Machine-learning estimates, not calculations

4H-SiC, complex of a F atom occupying a C site and N substituting for Si | ML-estimated HSE06 (remark: shallow levels aren't counted) | thermodynamic charge transition level (0/-1) from the valence band: 2.87 eV
monoclinic HfO2 (space group P21/c), first-neighbour pair formed by Li at a site normally held by Hf and the Sc_Hf substitutional defect | estimated HSE06 (remark: shallow levels aren't counted) | transition level above valence band (0/-1): 1.01 eV
α-GaN, complex of a single N interstitial and the Hf-on-Ga substitution at nearest-neighbour separation | estimated HSE06 (remark: shallow levels aren't counted) | thermodynamic +2/+1 level above the valence band: 0.93 eV